# Approximate values from a learned model for real and hypothetical materials (not first-principles results)

## Sr2Zr3O8 [C2/m, monoclinic], N substituting for O
ML-r²SCAN with HSE06 band edges results
remark: further charges may be stable
transition level above valence band (0/-1): 1.99 eV

## HfS2 [R-3m], Ta on Hf's site
ML-hybrid DFT (HSE06) results
remark: further charges may be stable
transition level above valence band (0/-1): 1.78 eV

## W2SeS3 [Pm], Te on Se's site
ML-r²SCAN+rVV10 with HSE06 band edges results
remark: further charges may be stable
transition level above valence band (0/-1): 1.52 eV

## chalcopyrite lithium aluminum telluride, Cu substituting for Te
ML-r²SCAN+rVV10 with HSE06 band edges results
remark: further charges may be stable
transition level above valence band (0/-1): 1.73 eV

## magnesium silicon phosphide (MgSiP2) [Pna2_1, orthorhombic], O substituting for P
ML-r²SCAN with HSE06 band edges results
remark: further charges may be stable
transition level above valence band (0/-1): 1.53 eV

## Ge2OTe [P2_1/m, monoclinic], Ge vacancy defect
ML-r²SCAN+rVV10 with HSE06 band edges results
remark: further charges may be stable
transition level above valence band (0/-1): 0.00 eV

## Sc4In2O9 [P-3c1, trigonal], Mg substituting for Sc
ML-hybrid DFT (HSE06) results
remark: further charges may be stable
transition level above valence band (0/-1): 0.65 eV

## Ca6ZrO8 [Fm-3m, cubic], Sb substituting for Zr
ML-r²SCAN with HSE06 band edges results
remark: further charges may be stable
transition level above valence band (0/-1): 4.49 eV

## Sr5InGaSb6 [P1, triclinic], Ge substituting for Sb
ML-r²SCAN+rVV10 with HSE06 band edges results
remark: further charges may be stable
transition level above valence band (0/-1): 0.20 eV

## Cu2BeGeSe4 [I-42m, tetragonal], Ni substituting for Cu
ML-r²SCAN with HSE06 band edges results
remark: further charges may be stable
transition level above valence band (0/-1): 0.98 eV

## InGa2N3 [Cmc2_1, orthorhombic], Mg substituting for In
ML-r²SCAN with HSE06 band edges results
remark: further charges may be stable
transition level above valence band (0/-1): 0.18 eV

## Mg6Bi3As [Ia-3, cubic], As-on-Mg antisite defect
ML-hybrid DFT (HSE06) results
remark: further charges may be stable
transition level above valence band (0/-1): 0.78 eV